Compound, Symmetry, Method, Predicted band gap E_g [eV]
Si14H32C13O8, "Imm2, #44", ML-HSE06, 5.45